Learned estimates of DFT results for known or invented materials (not calculations).

Calculations on Fm-3m LaTe(100) on I-42d CuBS2(110) with ML-r2SCAN+rVV10 with HSE06 band edges (remark: this method failed a lab check) yield an n-type barrier height of 0.88 eV.
Calculations on GaCuK2P2 (Ibam, orthorhombic) with ML-r2SCAN+rVV10 yield a K0 of 38.1 GPa.
Calculations on MgY2SiSe4 (Pmn21, orthorhombic) with ML-HSE06+D3 yield a predicted band gap of 0.52 eV.
With ML-r2SCAN meta-GGA, we obtain for Bi4Eu3Sb5Se5S11 (I4/mmm, tetragonal) a K0 of 40.0 GPa.
With ML-r2SCAN meta-GGA, we obtain for Y3Sr8Na3F28 (I-4m2, tetragonal) an effective mass (holes) of 9.9 m₀.
Calculations on a-Si50Te19Se3S28 (at.%) with an ML model of a learned potential yield a specific mass of 2.90 g/cm3.
With ML-r2SCAN meta-GGA, we obtain for a-(Al2O3)0.417(MgO)0.425(P2O5)0.157 (remark: a learned potential made the glass) a static dielectric constant of 7.38.
With ML-r2SCAN meta-GGA, we obtain for Al3Os on amorphous Al2O3 (remark: a learned potential made the glass) an unrelaxed work of adhesion of 1.77 J/m2.
Calculations on a-(SiO2)0.75(La2O3)0.131(Na2O)0.119 with ML-r2SCAN+rVV10 (remark: a learned potential made the glass) yield a gravimetric density of 3.41 g/cm3.
With ML-r2SCAN meta-GGA, we obtain for a (0001)-oriented Ag2Zn2Sc3Ge2 surface (P-3m1, trigonal) a work function of 3.91 eV.
With ML-r2SCAN meta-GGA, we obtain for MgNa4TeO6 (C2, monoclinic) an effective mass (holes) of 10.9 m₀.
Calculations on Eu4As3O9 (P1, triclinic) with ML-r2SCAN+rVV10 yield a modulus of elasticity in shear of 24.8 GPa.
With ML-r2SCAN meta-GGA, we obtain for a-Ni19Si43H38 (at.%, 2.247 g/cm3) (remark: a learned potential made the glass) a static dielectric constant of 14.4.
With ML-r2SCAN with HSE06 band edges, we obtain for interstitial O in NaYScInO5 (R-3m) (remark: further charges may be stable) a (+/0) charge transition level above the VBM of 0.79 eV.
Calculations on Os3Ni (C2/m, monoclinic) with ML-r2SCAN meta-GGA yield an ωp of 5.37 eV.
With ML-r2SCAN+rVV10, we obtain for C4H6HgO5 (Pmn21, orthorhombic) a modulus of elasticity in shear of 8.6 GPa.
Calculations on the interchange of one Tl atom and one Pb atom in Pb15TlTe16 (Im-3m, cubic) (charge: 0) with ML-r2SCAN meta-GGA yield a formation energy of a pair of neighbouring anti-site defects of -0.09 eV.
Calculations on a Si_{i} center in Y2SiO5 (Pnma, orthorhombic) with ML-DD-RSH-CAM (remark: further charges may be stable) yield a (+/0) charge transition level above the VBM of 5.66 eV.
With ML-HSE06 hybrid DFT, we obtain for Ta2C9 (P-1, triclinic) a predicted band gap of 0.00 eV.
Calculations on the Ga0.8125In0.1875As/GaP0.75As0.25 heterojunction grown on GaAs(001) with ML-HSE06 with spin–orbit coupling (remark: this method failed a lab check) yield a valence band offset (In0.1875Ga0.8125As relative to GaAs0.25P0.75) of 0.28 eV.
With ML-r2SCAN meta-GGA, we obtain for a-SiO2/(Po,Ti)Ox/a-HfO2 (Po:Ti = 50:50 in the interlayer) (remark: a learned potential made the glass; this method failed a lab check; the HfO2 is largely crystalline) a Vt shift of -0.741 V.
Calculations on the V-terminated trivanadium silicide (001) (A15 type)–ruthenium aluminide (110) interface with ML-r2SCAN+rVV10 (remark: this method failed a lab check) yield a reversible work per unit area to separate the interface into two free surfaces of 4.46 J/m2.
Calculations on a Pm_{Sn} center in Sn2Ba3 (P43212, tetragonal) with ML-r2SCAN with HSE06 band edges (remark: further charges may be stable; 4f levels left out) yield a (0/−) charge transition level above the VBM of 0.47 eV.
With ML-r2SCAN meta-GGA, we obtain for HfCoLa2Si4 (Amm2, orthorhombic) an ωp of 2.43 eV.